Surrogate-model predictions

BiOBr (001) on a BaO (100) substrate | surrogate r2SCAN+rVV10 | work of separation (WoS): 0.35 J/m²
Rh (100) on a Nb3Si2 (100) substrate | surrogate r2SCAN+rVV10 | work of separation (WoS): 5.52 J/m²
Ca (001)/VB (101) (CrB type) | surrogate r2SCAN+rVV10 (remark: this method has passed no lab check, and failed one on pairs that react) | interfacial cleavage energy: 2.22 J/m²
Cs2O (0001) on a SrCl2 (111) substrate | surrogate r2SCAN+rVV10 | work of separation (WoS): 0.19 J/m²
P63/mmc Be(10-10) on I41/amd Sn(101) | surrogate r2SCAN+rVV10 | work of separation (WoS): 1.68 J/m²
BaAg2 (112) on a CdZnTe2 (112) [zincblende (110)] substrate | surrogate r2SCAN+rVV10 (remark: this method failed a lab check: work of separation) | work of separation (WoS): 0.96 J/m²
Pd4Se (001) on a K2O (111) substrate | surrogate r2SCAN+rVV10 (remark: this method failed a lab check: work of separation) | work of separation (WoS): 1.17 J/m²
Pnma ZrGe(110) on F-43m AlAs(110) | surrogate r2SCAN+rVV10 (remark: this method failed a lab check: work of separation) | work of separation (WoS): 1.44 J/m²
rhombohedral CuAlO2 (01-12) on a cubic SrZrO3 (110) substrate | surrogate r2SCAN+rVV10 | work of separation (WoS): 1.55 J/m²
CoCr2O4 (100) on a SrHfO3 (010) substrate | surrogate r2SCAN+rVV10 | work of separation (WoS): 2.21 J/m²
BaBiO3 (111) on a MgH2 (110) substrate | surrogate r2SCAN+rVV10 | work of separation (WoS): 2.15 J/m²
FeNi3 (100) on a trigonal GeO2 (10-11) substrate | surrogate r2SCAN+rVV10 (remark: this method failed a lab check: work of separation) | work of separation (WoS): 2.22 J/m²
CdGeAs2 (110) on a PrOI (001) substrate | surrogate r2SCAN+rVV10 | work of separation (WoS): 0.2 J/m²
Sr3V2O8 (01-12) on an InN (10-10) substrate | surrogate r2SCAN+rVV10 | work of separation (WoS): 1.47 J/m²
P6/mmm LaGa2(10-12) on I41/amd ThCl4(001) | surrogate r2SCAN+rVV10 (remark: this method failed a lab check: work of separation) | work of separation (WoS): 0.99 J/m²
I4/mmm WSi2(110) on F-43m CdTe(111)B | surrogate r2SCAN+rVV10 (remark: this method failed a lab check: work of separation) | work of separation (WoS): 1.46 J/m²